These calculated values have been blurred a little, so none is exact

Compound & Case & Method & Remark & Result \\
\hline
m-HfO2 & 1NN complex of Ba at a site normally held by Hf with the Lu_Hf substitutional defect & approximate HSE06 & the host may rearrange around Ba_Hf–Lu_Hf(0); the host may rearrange around Ba_Hf–Lu_Hf(-1) & 0/-1 level below the conduction band minimum 4.6 eV \\
Hf0.5Zr0.5O2 in hafnia's polar orthorhombic form, with Hf and Zr in alternate (001) planes & N_O-Sc_Hf complex & approximate HSE06 & - & transition level below conduction band (0/-2) 3.33 eV \\